Approximate values: calculated results with some random noise added.

Density functional theory with approximate DFT-r2SCAN puts the segregation energy (from the interior of Si0.25Ge0.75) for Tl_Ge or Tl_Si at the Ge/Si₀.₂₅Ge₀.₇₅(001) heterointerface (1.59 x 10^14 cm^-2) (remark: the alloy is an ordered stand-in) at about -0.13 eV.
For As substituting for Ge or Si at the Si₀.₅Ge₀.₅/Si(111) heterointerface (1.95 x 10^14 cm^-2) (remark: the alloy is an ordered stand-in), we find the approximate DFT-HSE06 segregation energy (from the interior of Si0.5Ge0.5) to be -0.1 eV.
In approximate DFT-r2SCAN, the segregation energy (from the interior of Ge) associated with a substitutional Sb impurity (Ge or Si site) at the Ge-on-Si(110) interface (0.8 x 10^14 cm^-2) is 0.0 eV.
Within approximate DFT-HSE06, the segregation energy (from the interior of In0.5Al0.5P) for an interfacial Mg impurity occupying the Al, Ga or In site in the In₀.₅Al₀.₅P-on-In₀.₅Ga₀.₅P(001) heterostructure (1.55 x 10^14 cm^-2) comes to -0.14 eV.
For the segregation energy (from the interior of Si) of B substituting for Ge or Si at the Si₀.₇₅Ge₀.₂₅/Si(001) heterointerface (1.69 x 10^14 cm^-2) (remark: the alloy is an ordered stand-in), approximate DFT-r2SCAN yields -0.08 eV.
Based on approximate DFT-r2SCAN, the segregation energy (from the interior of GaN) for As in place of N at the interface of AlN on GaN(0001) (0.71×10¹⁴ per cm²) is estimated at -0.01 eV.
Using approximate DFT-HSE06, we find that the segregation energy (from the interior of In0.5Ga0.5As) for interfacial Zn occupying Ga or In lattice sites in the In₀.₅Ga₀.₅As/InP(001) heterostructure (1.43 x 10^14 cm^-2) is 0.03 eV.
For Ga substituting for Ge or Si at the Si₀.₅Ge₀.₅/Si(110) heterointerface (0.6 x 10^14 cm^-2) (remark: the alloy is an ordered stand-in), approximate DFT-r2SCAN gives the segregation energy (from the interior of Si0.5Ge0.5) as 0.0 eV.
